Neural-network predictions for known or invented materials (not simulated directly).

Task: estimate the ML-r²SCAN result for Rb2Si4O9 in P-1.
Answer: hydrostatic bulk modulus 32 GPa

Q: What does ML-r²SCAN give for Au2 Cu1 F8 in P2_1/c, no. 14?
A: The hydrostatic bulk modulus is 27 GPa.

Task: estimate the ML-r²SCAN result for Li2Rh3B2 in Pbam.
Answer: hydrostatic bulk modulus 173 GPa

Task: estimate the ML-r²SCAN result for Mg4 Sr5 Y1 in Pmmm, no. 47.
Answer: hydrostatic bulk modulus 20 GPa

Task: estimate the ML-r²SCAN result for Fe3 Ge4 Y1 in R3, no. 146.
Answer: hydrostatic bulk modulus 95 GPa

Q: What does ML-r²SCAN give for MgPd4RhAs in P4/mmm?
A: The hydrostatic bulk modulus is 157 GPa.

Q: What does ML-r²SCAN give for O1 Ru1 S1 in Pa-3, no. 205?
A: The hydrostatic bulk modulus is 230 GPa.

Q: What does ML-r2SCAN+U give for Ce1 F1 O1 in P4/nmm, no. 129?
A: The hydrostatic bulk modulus is 112 GPa.

Q: What does ML-r2SCAN+rVV10 give for BiCu2AlSe4 in I-42m?
A: The hydrostatic bulk modulus is 58 GPa.

Q: What does ML-r²SCAN give for Au1 Pd2 Sc1 in Pmmn, no. 59?
A: The hydrostatic bulk modulus is 150 GPa.

Q: What does ML-r²SCAN give for Ag1 Au2 Sr3 in P4/mmm, no. 123?
A: The hydrostatic bulk modulus is 40 GPa.

Q: What does ML-r²SCAN give for Tb2Y2Zn5Si5Ni6 in P31m?
A: The hydrostatic bulk modulus is 119 GPa.